Output of a DFT surrogate for materials that may not exist (not simulated directly)

Crystal	Space group	Case	Theory	Remark	Result
Cs2Ca6Si4O15	P2/c	Cs on Ca's site	ML-DD-RSH-CAM	further charges may be stable	transition level above valence band (0/-1) 2.36 eV
GaDy4S2	Cmcm	S vacancy diffusion, path: the easiest	ML-r²SCAN+rVV10 on a learned potential's paths	-	migration barrier 2.40 eV
a-Ge16Si10Sb31Se43 (at.%)	-	-	ML-r²SCAN+D3	a learned potential made the glass	formation energy -0.12 eV/atom
a-Si0.62La0.33Al0.05O1.27N0.36	-	-	an ML model of a learned potential	-	density 4.05 g/cm³
LiNbO3-type manganese metastannate	-	-	ML-r²SCAN+U	-	formation energy -1.97 eV/atom
amorphous Mo53Al22Fe18Zr7 alloy (at.%)	-	-	ML-DFT-r2SCAN	a learned potential made the glass; the modulus is about 15% above a fully relaxed glass's	Young's modulus 146 GPa
Li8Ge2SSe7	Pm	-	ML-r²SCAN+rVV10	-	estimated band gap 2.18 eV
In0.5Al0.5As/In0.25Al0.75As on Si0.75Ge0.25(001)	-	-	ML-HSE06+SOC	this method failed a lab check	electron barrier from the first layer into the second 0.00 eV
Ti13Sc5MgN20	P1	-	ML-DFT-r2SCAN	-	bulk modulus 255 GPa
amorphous Ge24Se43Te33	-	-	ML-r²SCAN+D3	a learned potential made the glass	formation energy -0.06 eV/atom
amorphous Sb73Ta27 oxide	-	-	ML-DFT-r2SCAN	a learned potential made the glass	static dielectric constant 17.5
Co5Fe6WY	Imm2	-	ML-DFT-r2SCAN	-	plasma frequency 2.68 eV
B13C2 (01-12)/TiTe2 (0001)	-	-	ML-r²SCAN+rVV10	this method failed a lab check	work of separation 1.04 J/m²
GaYO3	P63cm	(11-20) slab, from the bulk band edges	ML-DFT-r2SCAN	-	ionization energy 6.31 eV
AgNaKSbS4	P-1	-	ML-DFT-r2SCAN	-	electronic permittivity by r2SCAN 4.76
InLa2Te	Cmcm	neutral missing In atom (VIn), indium chemical potential at its upper limit	ML-r²SCAN+rVV10	-	formation energy 2.49 eV